Estimates, from a fitted model

Recall: the ML-estimated forbidden gap of Fe2PbSe4 is 0.10 eV.
Worth remembering: Cs2SnBr2.3Cl3.7 has an ML-estimated band gap of 4.9 eV.
Slide 4: Rb0.96Cs0.04Gd2CuS4 at a glance
ML-estimated band gap: 2.0 eV
Here we consider Cd0.9Mg0.1S, which has an ML-estimated bandgap of 2.68 eV.
K3Li6La3AlCl21 has an ML-estimated band gap energy that is 5.9 electronvolts.
In contrast, Ar0.98Lu0.02 has an ML-estimated fundamental gap of 12.38 electron volts.
The ML-estimated bandgap of CuIn0.1Al0.9Te2 equals 2.30 electron-volts.
The ML-estimated E_g of K0.08Rb0.92Cl, for what it's worth, is 8.1 eV.
The ML-estimated band gap of KCu2SbO3 is of order 1.83 eV.
Yes — the room-temperature ML-estimated bandgap of HfS0.1Se1.9 is 1.00 eV.
In what follows, the ML-estimated forbidden gap of RbMn4I5Te12 is taken as 1.11 electron volts.
As discussed, the ML-estimated fundamental band gap of Si(SeO3)2 is 5.7 electronvolts.